compound & space group & case & functional & remark & result \\
\hline
film of P213 RhSi (110) on P-4m2 GaInAs2 (112) [zincblende (110)] & - & - & ML-r²SCAN+rVV10 with HSE06 band edges & this method failed a lab check & barrier height Φ_Bn 0.04 eV \\
In0.5Ga0.5As/In0.6875Al0.3125As on In0.8125Al0.1875As(001) & - & - & ML-HSE06 + spin-orbit coupling & this method failed a lab check & valence-band offset (In0.5Ga0.5As minus In0.6875Al0.3125As) 0.22 eV \\
Sc5Si3C & P63/mcm & - & ML-r²SCAN+rVV10 & - & shear modulus 69 GPa \\
P-4m2 HgCdTe2(100) [zincblende (110)] on Fm-3m Ag(100) & - & - & ML-r²SCAN+rVV10 & this method failed a lab check & W_sep 1.06 J/m^2 \\
stack with Pm oxide between amorphous SiO2 and amorphous HfO2 at a coverage of 10.9×10¹⁴ cations/cm² & - & - & ML-r2SCAN meta-GGA & a learned potential made the glass; this method failed a lab check; the HfO2 is largely crystalline & V_t shift -0.546 V \\
ordered Sr0.8Ca1.2H3Br & P-3m1, no. 164 & - & ML-r2SCAN meta-GGA & - & ε_inf 3.84 \\
Lu2CO5 & C2/c, no. 15 & - & ML-r2SCAN meta-GGA & - & average lattice thermal conductivity κ_L at room temperature without isotope scattering (Boltzmann transport equation, r2SCAN) 3.18 W/(m K) \\
La2Cr2C3 & C2/m & - & ML-r²SCAN, quasi-harmonic to first order & - & direction-averaged linear expansion coefficient α_L(300 K) computed with the r2SCAN functional 7.2 ppm/K \\
AgBi4F13 & I-4, no. 82 & Pt_Ag & ML-r²SCAN with HSE06 band edges & further charges may be stable & trap level E_t − E_v (+/0) 2.75 eV \\
glassy Mg3Ni2 & - & - & ML-r2SCAN meta-GGA & a learned potential made the glass & density ρ 3.85 g/cm3 \\
germanium-tellurium-selenium glass (19 at.% Ge, 18 at.% Te and 63 at.% Se) & - & - & ML-r²SCAN+rVV10 & a learned potential made the glass & Young modulus 14.6 GPa \\
SrBeS2 & I-42d, no. 122 & - & ML-HSEsol & - & ε_inf 4.69 \\
amorphous N45In24Sn19Mg12 oxide & - & - & ML-r²SCAN+rVV10 & a learned potential made the glass & density ρ 5.00 g/cm3 \\
In(OH)2Br·2H2O & C2/c & - & ML-r²SCAN+rVV10 & without LO-TO splitting & highest phonon wavenumber at q = 0 (without LO–TO splitting) 3694 1/cm \\
ordered Mg0.25Cd0.75Te & I-42m, no. 121 & - & ML-r²SCAN+rVV10 & - & average lattice thermal conductivity κ_L at room temperature without isotope scattering (Boltzmann transport equation, r2SCAN) 4.0 W/(m K) \\
Y2C/AlGaN2 (0001) & - & - & ML-r2SCAN meta-GGA & - & interfacial energy -1.01 J/m^2 \\
Fm-3m CaSe (100)/P212121 KAs (010) heterointerface & - & - & ML-r²SCAN+rVV10 with HSE06 band edges & - & valence-band offset (CaSe minus KAs) -1.70 eV \\
NbCo6Ga5 & Cmmm & - & ML-r2SCAN meta-GGA & - & formation energy -0.22 eV per atom \\
SrCrF6 & R-3, no. 148 & - & ML-r²SCAN+U & - & m_e* 15.9 m0 \\
Fm-3m Rb2Te (110)/Pnma Sb2Se3 (100) heterointerface & - & - & ML-r²SCAN+rVV10 with HSE06 band edges & - & valence-band offset (Rb2Te minus Sb2Se3) 0.17 eV \\
Ta3Al2Ga4Fe2Os12W & P63/mmc, no. 194 & - & ML-r2SCAN meta-GGA & - & bulk modulus B 286 GPa \\
Ti3Rh4Au & R-3m, no. 166 & Va_Au^×, Au-rich regime & ML-r2SCAN meta-GGA & - & defect formation enthalpy ΔH_f 1.10 eV \\
Y2FeAl8 & P4/mmm, no. 123 & - & ML-r2SCAN meta-GGA & - & plasma frequency 3.44 eV \\
Cu2CdSn & Pm, no. 6 & - & ML-r2SCAN meta-GGA & - & predicted band gap 0.00 eV \\